To the reader: each result here is what a machine-learned model estimates the named functional would give, not a calculation or measurement. Some random noise has been added.

For the E_bind (neutral defects, isolated defects minus complex) for Au on Ge's site next to Nb on Ge's site in diamond-cubic Ge (Fd-3m), the surrogate HSE06 value is about 1.1 eV.
We report the surrogate HSE06 binding energy Eb (positive if bound) for neutral defects for nickel replacing germanium complexed with the scandium interstitial (Ni_Ge–Scᵢ) in zincblende SiGe (alloy with ordered site occupancy) as 2.0 eV.
The surrogate HSE06 number for the binding energy Eb (neutral defects, positive if bound) of the Pt–Se complex (Pt_Si–Se_Ge) in zinc-blende Si0.5Ge0.5 (F-43m, an ordered alloy) is 2.2 eV.
The predicted binding energy (neutral defects, energy cost of separating the pair) for a vacancy–Ba defect pair (V_Si–Ba_Si) in zinc-blende Si₀.₅Ge₀.₅ (an ordered alloy), using surrogate HSE06, is about 3.05 eV.
With surrogate HSE06, the pair binding energy (positive = bound) for neutral defects for Fe_Ge–Ru_Ge in diamond-cubic Ge (Fd-3m) is about 1.1 eV.
The surrogate HSE06 prediction for the interstitial detachment energy (cost of moving the added interstitial far from the cluster, all species neutral) of an extra molybdenum atom between lattice sites attached to the vacancy-dopant cluster C3V in Si-I is about 3.54 eV.
The table lists the surrogate HSE06 complex binding energy (neutral pair from neutral constituents, energy cost of separating the pair) for the cobalt-zirconium pair (Co_i–Zr_i) in elemental silicon-I as about 1.4 eV.
Q: What is the surrogate HSE06 E_b (neutral pair from neutral constituents, positive means attraction) for a pair made of Nb in an interstitial position and a substitutional N impurity in diamond cubic silicon (Fd-3m, no. 227)? A: about 1.9 eV.
Surrogate HSE06 puts the association energy (positive = bound) for neutral defects for a nearest-neighbor Sc_i–Ta_i pair in zinc-blende Si0.5Ge0.5 (F-43m, chemically ordered alloy) at 1.4 eV.
Surrogate HSE06 complex binding energy (> 0 is attractive) for neutral pair from neutral constituents for an interstitial W atom paired with an interstitial Hf atom in zinc blende SiGe (ordered alloy): 1.0 eV.
Our surrogate HSE06 estimate of the binding energy Eb (neutral defects, energy released on pairing) for an Ag–Pd defect pair (Ag_Si–Pd_Si) in diamond cubic Si is 0.4 eV.
[surrogate HSE06] The binding energy (positive if they attract) (between neutral defects) for a Re substitutional adjacent to interstitial Hf in diamond-cubic germanium is 2.3 eV.
Based on surrogate HSE06, the binding energy (positive if they attract) (between neutral defects) for a Re atom occupying a Si lattice site adjacent to a Cr atom occupying a Si lattice site in zinc-blende SiGe (F-43m, ordered mixed crystal) is estimated at about 0.5 eV.
With the surrogate HSE06 functional, the neutral-interstitial binding energy for the defect in diamond-cubic Ge (Fd-3m) made by adding the B_i defect to a complex of one vacancy and two Bi on adjoining lattice sites works out to 3.7 eV.
